At the ML-r2SCAN+U level, YLuVFeF10 (Cc) shows an enthalpy of formation of -3.66 eV atom⁻¹. At the ML-r2SCAN+rVV10 level, CuIn5Se8 (F-43m) shows an enthalpy of formation of -0.65 eV atom⁻¹. At the ML-r²SCAN level, Co₃CuC (Pm3̄m, no. 221) shows an enthalpy of formation of 0.21 eV atom⁻¹. At the ML-r²SCAN level, Sc2NiPd5 (Pbam) shows an enthalpy of formation of -0.77 eV atom⁻¹. At the ML-r2SCAN+rVV10 level, Ca₃Mg₃Sn₂S₈ (Fd3̄m, no. 227) shows an enthalpy of formation of -1.61 eV atom⁻¹. According to ML-r2SCAN+rVV10, Y₈VBi₂As₄Se₄ (P2/m, no. 10) has an enthalpy of formation of -1.67 eV atom⁻¹. At the ML-HSE level, Si₃AsP₃ (Pnma, no. 62) shows an enthalpy of formation of -0.12 eV atom⁻¹. At the ML-r²SCAN level, LaCd2Si2 (Immm) shows an enthalpy of formation of -0.35 eV atom⁻¹.